Crystal, Symmetry, Theory, Result
CdGaPS, Pca21, ML-HSEsol, electronic permittivity 6.8
Sr2CoPdO4, I4/mmm, ML-r2SCAN+U and HSE06, electronic permittivity 5.6
KNaSe2O7, P-1, ML-DFT-r2SCAN, electronic permittivity by r2SCAN 2.5
strontium manganese diphosphate, P21/c, ML-DFT-HSE06, electronic permittivity 2.7
KLi2Si11As5, R3, ML-DFT-HSE06, electronic permittivity 10
Ra2ZnS3, Pnma, ML-DFT-r2SCAN, electronic permittivity by r2SCAN 5.0
CsCd(BrO2)3, R3, ML-DFT-r2SCAN, electronic permittivity 3.2
Li2MgSiSe2S2, C2, ML-DFT-r2SCAN, electronic permittivity 4.2